According to ML-r²SCAN+rVV10 with HSE06 band edges, tetragonal CuAlSe2(101) on top of cubic ZnS(110) has a conduction band offset Ec(CuAlSe2) − Ec(ZnS) of -0.04 eV.
According to ML-r²SCAN+rVV10 with HSE06 band edges, cubic Li2Te(110) on top of monoclinic Te2O5(100), lattice match 2 has a conduction band offset Ec(Li2Te) − Ec(Te2O5) of 2.05 eV.
At the ML-r²SCAN+rVV10 with HSE06 band edges level, trigonal SrZn2As2(10-11) on top of rhombohedral CuInO2(01-12) shows a conduction band offset Ec(SrZn2As2) − Ec(CuInO2) of 0.79 eV.
According to ML-r²SCAN+rVV10 with HSE06 band edges, monoclinic Ga2Se3(010) on top of sulvanite-type Cu3TaTe4(100) has a conduction band offset Ec(Ga2Se3) − Ec(Cu3TaTe4) of -0.02 eV.
According to ML-r²SCAN+rVV10 with HSE06 band edges, Fm-3m SrO(100) on I4/mmm Ba2ZnN2(110) has a conduction band offset Ec(SrO) − Ec(Ba2ZnN2) of 1.96 eV.
According to ML-r²SCAN+rVV10 with HSE06 band edges, rhombohedral AgScO2(0001) on top of low-BaSi2O5(100) has a conduction band offset Ec(AgScO2) − Ec(BaSi2O5) of -0.58 eV.
At the ML-r²SCAN+rVV10 with HSE06 band edges level, Cmcm La3TaO7(110) on P-3m1 SrMg2As2(0001) shows a conduction band offset Ec(La3TaO7) − Ec(SrMg2As2) of 0.35 eV.
According to ML-r²SCAN+rVV10 with HSE06 band edges, trigonal MgCl2(0001) on top of 2H delafossite AgAlO2(10-10) has a conduction band offset Ec(MgCl2) − Ec(AgAlO2) of 1.65 eV.
According to ML-r²SCAN+rVV10 with HSE06 band edges, antifluorite Na2O(110) on top of orthorhombic perovskite NaMgF3(010) has a conduction band offset Ec(Na2O) − Ec(NaMgF3) of -1.86 eV.
At the ML-r²SCAN+rVV10 with HSE06 band edges level, C2/m ZnV2O6(001) on Pmc21 InGaN2(010) [wurtzite (10-10)] shows a conduction band offset Ec(ZnV2O6) − Ec(InGaN2) of 0.49 eV.
According to ML-r²SCAN+rVV10 with HSE06 band edges, rhombohedral IrF3(10-14) on top of tetragonal SnF4(001) has a conduction band offset Ec(IrF3) − Ec(SnF4) of 2.04 eV.
According to ML-r²SCAN+rVV10 with HSE06 band edges, β-TeO3(01-12) on top of cubic La2O3(110) has a conduction band offset Ec(TeO3) − Ec(La2O3) of -3.74 eV.
According to ML-r²SCAN+rVV10 with HSE06 band edges, P4/nmm CaHCl(001) on P-43m Cu3VS4(100) has a conduction band offset Ec(CaHCl) − Ec(Cu3VS4) of 1.14 eV.
According to ML-r²SCAN+rVV10 with HSE06 band edges, P42/mnm MgH2(110) on Pnnm RuSb2(010) has a conduction band offset Ec(MgH2) − Ec(RuSb2) of 1.92 eV.
According to ML-r²SCAN+rVV10 with HSE06 band edges, Pnma GeS(001) on Ia-3 Ho2O3(100) (remark: 4f levels left out) has a conduction band offset Ec(GeS) − Ec(Ho2O3) of -1.00 eV.
According to ML-r²SCAN+rVV10 with HSE06 band edges, tetragonal SnO2(100) on top of orthorhombic Ag2GeS3(100) has a conduction band offset Ec(SnO2) − Ec(Ag2GeS3) of -1.33 eV.
At the ML-r²SCAN+rVV10 with HSE06 band edges level, cubic CrN(100) on top of orthorhombic InGaN2(010) [wurtzite (10-10)] shows a conduction band offset Ec(CrN) − Ec(InGaN2) of 0.64 eV.
According to ML-r²SCAN+rVV10 with HSE06 band edges, orthorhombic AgCu2PS4(010) on top of monoclinic HfO2(111) has a conduction band offset Ec(AgCu2PS4) − Ec(HfO2) of -0.80 eV.
According to ML-r²SCAN+rVV10 with HSE06 band edges, Pm-3m BaZrO3(100) on F-43m SiC(100) has a conduction band offset Ec(BaZrO3) − Ec(SiC) of 0.44 eV.
At the ML-r²SCAN+rVV10 with HSE06 band edges level, hexagonal BN(0001) on top of monoclinic LaNbO4(22-1) shows a conduction band offset Ec(BN) − Ec(LaNbO4) of 1.35 eV.
At the ML-r²SCAN+rVV10 with HSE06 band edges level, orthorhombic Zn2SnO4(001) [spinel (100)] on top of orthorhombic TlF(001) shows a conduction band offset Ec(Zn2SnO4) − Ec(TlF) of -0.80 eV.
According to ML-r²SCAN+rVV10 with HSE06 band edges, monoclinic Sb2AsS2(20-1) on top of tetragonal Bi2O2Se(101) has a conduction band offset Ec(Sb2AsS2) − Ec(Bi2O2Se) of 0.44 eV.
According to ML-r²SCAN+rVV10 with HSE06 band edges, orthorhombic CaZrO3(010) on top of hexagonal ZnO(10-10) has a conduction band offset Ec(CaZrO3) − Ec(ZnO) of 2.36 eV.
At the ML-r²SCAN+rVV10 with HSE06 band edges level, P4/nmm SmSF(001) on P-3c1 Mg4Ta2O9(0001) (remark: 4f levels left out) shows a conduction band offset Ec(SmSF) − Ec(Mg4Ta2O9) of -4.22 eV.
At the ML-r²SCAN+rVV10 with HSE06 band edges level, rhombohedral Ga2O3(0001) on top of monoclinic BiVO4(010) shows a conduction band offset Ec(Ga2O3) − Ec(BiVO4) of 1.35 eV.
According to ML-r²SCAN+rVV10 with HSE06 band edges, tetragonal SnO2(100) on top of half-Heusler LiAlSi(100) has a conduction band offset Ec(SnO2) − Ec(LiAlSi) of -0.98 eV.
According to ML-r²SCAN+rVV10 with HSE06 band edges, B1 LiF(100) on top of antifluorite Na2Te(110) has a conduction band offset Ec(LiF) − Ec(Na2Te) of 4.08 eV.
At the ML-r²SCAN+rVV10 with HSE06 band edges level, trigonal AlPO4(10-10) on top of rhombohedral CaPdF6(01-12) shows a conduction band offset Ec(AlPO4) − Ec(CaPdF6) of 3.72 eV.
At the ML-r²SCAN+rVV10 with HSE06 band edges level, tetragonal AgInSe2(101) on top of monoclinic Y2SiO5(20-1) shows a conduction band offset Ec(AgInSe2) − Ec(Y2SiO5) of -3.25 eV.
According to ML-r²SCAN+rVV10 with HSE06 band edges, P212121 ZnO2H2(001) on P31c Si3N4(10-10) has a conduction band offset Ec(ZnO2H2) − Ec(Si3N4) of -3.03 eV.
According to ML-r²SCAN+rVV10 with HSE06 band edges, tetragonal Ga2Te5(100) on top of rhombohedral NaTlO2(10-14) has a conduction band offset Ec(Ga2Te5) − Ec(NaTlO2) of 0.28 eV.
At the ML-r²SCAN+rVV10 with HSE06 band edges level, P-4m2 InGaAs2(100) [zincblende (110)] on Ia-3d Gd3Ga5O12(110) (remark: 4f levels left out) shows a conduction band offset Ec(InGaAs2) − Ec(Gd3Ga5O12) of -1.61 eV.